ML-r2SCAN predicts that the (001) surface of ZnPd5 [Imma] has an E_vac − EF of 4.95 eV.
ML-r2SCAN+rVV10 gives monolayer WS2 on Fe(100) an unrelaxed interfacial cleavage energy of 1.12 J/m2.